Machine-learning estimates, not calculations

ML-estimated HSE06 predicts that Mg on Si's site next to interstitial O in α-quartz SiO2 has a pair binding energy at total charge -1 of 1.98 eV.